Surrogate-model predictions for materials that may not exist (not first-principles results)

CaSr2N(110) surface (space group Immm) / an ML model of the study of adsorption in HSE06+D4 (starting from r2SCAN's structures) / HSE06-D4 adsorption energy of OH -2.43 eV
ScCaIO6(2-1-16) surface (space group P-31c) / ML-r2SCAN / energy of adsorption of H2O (r²SCAN meta-GGA) -1.22 eV